monolayer h-BN on Cd(10-10); ML-r²SCAN+rVV10 with HSE06 band edges (remark: this method failed a lab check); electron Schottky barrier 2.71 eV
1L PbI2 supported on RuO2(110); ML-r²SCAN+rVV10 with HSE06 band edges (remark: this method failed a lab check); electron Schottky barrier 1.17 eV
1L Bi2Se3 supported on AuIn2(111); ML-r²SCAN+rVV10 with HSE06 band edges (remark: this method failed a lab check); electron Schottky barrier -0.85 eV
1L MoSi2N4 supported on Tl(0001); ML-r²SCAN+rVV10 with HSE06 band edges (remark: this method failed a lab check); electron Schottky barrier 0.01 eV
monolayer Bi2Te3 on ZrC(100); ML-r²SCAN+rVV10 with HSE06 band edges (remark: this method failed a lab check); electron Schottky barrier -0.75 eV
1L BiOI supported on Pt(110); ML-r²SCAN+rVV10 with HSE06 band edges (remark: this method failed a lab check); electron Schottky barrier -0.31 eV
1L GaS supported on AuIn2(111); ML-r²SCAN+rVV10 with HSE06 band edges (remark: this method failed a lab check); electron Schottky barrier 0.60 eV
monolayer PtSe2 on Cd(10-10); ML-r²SCAN+rVV10 with HSE06 band edges (remark: this method failed a lab check); electron Schottky barrier 0.68 eV
1L GeSe supported on Pt(110); ML-r²SCAN+rVV10 with HSE06 band edges (remark: this method failed a lab check); electron Schottky barrier 0.90 eV
monolayer SnSe on IrO2(110); ML-r²SCAN+rVV10 with HSE06 band edges (remark: this method failed a lab check); electron Schottky barrier 0.90 eV
monolayer α-In2Se3 (tetrahedral In down) on Zn(0001); ML-r²SCAN+rVV10 with HSE06 band edges (remark: this method failed a lab check); electron Schottky barrier 0.24 eV
1L MoSSe (S side down) supported on Sn(100); ML-r²SCAN+rVV10 with HSE06 band edges (remark: this method failed a lab check); electron Schottky barrier 0.35 eV
1L Bi2Se3 supported on PdTe2; ML-r²SCAN+rVV10 with HSE06 band edges (remark: this method failed a lab check); electron Schottky barrier -0.56 eV
1L ZrS3 supported on Mg(0001); ML-r²SCAN+rVV10 with HSE06 band edges (remark: this method failed a lab check); electron Schottky barrier 0.01 eV
1L GeS supported on Cr(110); ML-r²SCAN+rVV10 with HSE06 band edges (remark: this method failed a lab check); electron Schottky barrier 1.16 eV
monolayer ZrS3 on VN(100); ML-r²SCAN+rVV10 with HSE06 band edges (remark: this method failed a lab check); electron Schottky barrier 0.03 eV
1L SnSe2 supported on Ta(110); ML-r²SCAN+rVV10 with HSE06 band edges (remark: this method failed a lab check); electron Schottky barrier 0.61 eV
1L GaSe supported on Ta2Se; ML-r²SCAN+rVV10 with HSE06 band edges (remark: this method failed a lab check); electron Schottky barrier 0.50 eV
1L PtS2 supported on VTe2; ML-r²SCAN+rVV10 with HSE06 band edges (remark: this method failed a lab check); electron Schottky barrier 0.74 eV
1L ZrS2 supported on VTe2; ML-r²SCAN+rVV10 with HSE06 band edges (remark: this method failed a lab check); electron Schottky barrier 0.27 eV
1L BiOI supported on NiAl(110); ML-r²SCAN+rVV10 with HSE06 band edges (remark: this method failed a lab check); electron Schottky barrier -0.17 eV
1L PdS2 supported on NbS2; ML-r²SCAN+rVV10 with HSE06 band edges (remark: this method failed a lab check); electron Schottky barrier 1.66 eV
1L h-BN supported on Tl(0001); ML-r²SCAN+rVV10 with HSE06 band edges (remark: this method failed a lab check); electron Schottky barrier 2.17 eV
1L GeS supported on RuO2(110); ML-r²SCAN+rVV10 with HSE06 band edges (remark: this method failed a lab check); electron Schottky barrier 1.50 eV
1L WSi2N4 supported on NbN(100); ML-r²SCAN+rVV10 with HSE06 band edges (remark: this method failed a lab check); electron Schottky barrier 0.07 eV
monolayer PbI2 on In(001); ML-r²SCAN+rVV10 with HSE06 band edges (remark: this method failed a lab check); electron Schottky barrier -0.20 eV
1L SnO supported on HfTe2; ML-r²SCAN+rVV10 with HSE06 band edges (remark: this method failed a lab check); electron Schottky barrier 2.63 eV
1L SnSe supported on NbS2; ML-r²SCAN+rVV10 with HSE06 band edges (remark: this method failed a lab check); electron Schottky barrier 1.55 eV
monolayer PtS2 on Ag(110); ML-r²SCAN+rVV10 with HSE06 band edges (remark: this method failed a lab check); electron Schottky barrier 0.77 eV
1L Sb2Te3 supported on CoSi2(111); ML-r²SCAN+rVV10 with HSE06 band edges (remark: this method failed a lab check); electron Schottky barrier -0.03 eV
monolayer PdSe2 on AuAl2(111); ML-r²SCAN+rVV10 with HSE06 band edges (remark: this method failed a lab check); electron Schottky barrier 0.93 eV
1L ZrS2 supported on Ni(100); ML-r²SCAN+rVV10 with HSE06 band edges (remark: this method failed a lab check); electron Schottky barrier 0.54 eV